Estimates, from a fitted model

# ML-estimated static permittivity; ML-estimated E_g [eV]
LiAuC | 10.2, 1.8
LaTiVS6 | 25.9, 0.75
Zn2Nb2Co2O9 | 15.7, 2.5
Ca0.69Sr0.31MnO3 | 36.4, 1.5
Mn1.9Sr0.1SiS4 | 11.1, 2.8
PbSn0.1Ti0.9O3 | 130, 3.7
Er4Zr(SeO)4 | 21.5, 1.3
CdSnSb2 | 17.2, 0.09
BaSnS3 | 16.4, 1.7
BaZn3Se4 | 10.9, 2.7
LiTa0.58V0.42O3 | 25.6, 3.3
Sr3MgTa2O9 | 27.4, 4.5
NdTiVO6 | 22.2, 2.8
K2CsZn2H5C4O14 | 6.4, 5.6
Y2TiCoO6 | 21.9, 1.9
GeTePbS6 | 26.2, 1.7
Ta2SrAg2O7 [No. 63] | 55, 3.2
K2SI4O14 | 10.2, 4.0
Bi2Al0.16Ga3.84O9 | 15.9, 2.9
KLuNb2O7 | 33.3, 3.7
Sr2CuSi2O7 | 7.9, 3.2
YbSbCl8 | 4.93, 2.6
Ti0.25Zr0.25Hf0.25Sn0.25O0.84H1.16 | 21.5, 1.8
Gd2Se4SO14 | 9.6, 5.2